{"compound": "rhombohedral Al2O3(01-12) covered by cubic TiN(100)", "method": "ML-r²SCAN+rVV10 with HSE06 band edges", "remark": "this method failed a lab check", "barrier height ΦBn [eV]": 3.37}
{"compound": "Ag2NpS6Sc2", "space_group": "C2/m, #12", "method": "ML-r²SCAN", "predicted electronic band gap [eV]": 1.31}
{"compound": "Cu5S3Te(11-20) surface", "space_group": "R3m, #160", "method": "ML-r²SCAN", "WF [eV]": 5.38}
{"compound": "Au2Ba2Zn3", "space_group": "C2/m, #12", "method": "ML-r²SCAN", "plasma frequency ωp [eV]": 3.87}
{"compound": "Cl3I3KLi2Y", "space_group": "P-1, #2", "method": "ML-r²SCAN+rVV10", "effective hole mass [m₀]": 2.16}
{"compound": "β-AlGaO3/β-AlGa0.5In0.5O3, (−201) orientation, at the in-plane lattice constant of β-Al1.25Ga0.75O3", "method": "an ML model of a dielectric-dependent hybrid+SOC", "remark": "this method failed a lab check", "band offset VBM(β-AlGaO3) − VBM(β-AlIn0.5Ga0.5O3) [eV]": -0.53}
{"compound": "AlB23Si5", "space_group": "Cm, #8", "method": "ML-r²SCAN+rVV10", "G [GPa]": 133}
{"compound": "a-Si58H26N4O12 (ρ = 2.322 g/cm³)", "method": "ML-r²SCAN+rVV10", "remark": "a learned potential made the glass", "Young's modulus of elasticity [GPa]": 95}
{"compound": "Ga2MoTi3(0001) surface", "space_group": "P-3m1, #164", "method": "an ML model of the study of adsorption in HSE06+D4 (starting from r²SCAN's structures)", "E_ads of CO (HSE06+D4) [eV]": -3.00}
{"compound": "Pm-3m NdZn(111) on R-3 ZnPtF6(01-12)", "method": "ML-r²SCAN+rVV10 with HSE06 band edges", "remark": "this method failed a lab check; 4f levels left out", "barrier height ΦBn [eV]": 0.87}
{"compound": "β-Al0.5In0.25Ga1.25O3/β-Ga1.5Al0.5O3, (001) orientation, at the in-plane lattice constant of β-Al0.75Ga1.25O3", "method": "an ML model of a dielectric-dependent hybrid+SOC", "remark": "this method failed a lab check", "band offset VBM(β-Al0.5In0.25Ga1.25O3) − VBM(β-Al0.5Ga1.5O3) [eV]": 0.09}
{"compound": "NaO3 (sodium ozonide)", "space_group": "Im-3m, #229", "system": "(100)-oriented surface", "method": "ML-r²SCAN", "WF [eV]": 5.00}
{"compound": "BaYO2I", "space_group": "P21/m", "method": "ML-r²SCAN+rVV10", "effective hole mass [m₀]": 1.69}
{"compound": "TiAl-terminated antiperovskite-structured Ti3AlN(111)–Pt(111) interface", "method": "ML-r²SCAN+rVV10", "remark": "this method failed a lab check", "work of separation W_sep [J m⁻²]": 6.02}
{"compound": "C24H23BrO3", "space_group": "P1, #1", "method": "ML-r²SCAN+rVV10", "average electron effective mass [m₀]": 9.3}
{"compound": "Ca5Sc3Se8", "space_group": "R-3m, #166", "method": "ML-r²SCAN", "bulk modulus K [GPa]": 65}